formula  symmetry  functional  result
(221) TiVIr2 surface  #63  an ML model of the study of adsorption in HSE06+D4 (starting from r2SCAN's structures)  ΔE_ads of H (HSE06-D4) -1.22 eV
Mn2Ti3W(PO4)6  #146  ML-r2SCAN+U  elastic shear modulus 55 GPa